Output of a DFT surrogate for real and hypothetical materials (not simulated directly):

Calculations on Zn6Ac5N9 in P-3m1 with ML-r²SCAN yield a net moment of 0.000 μB/atom.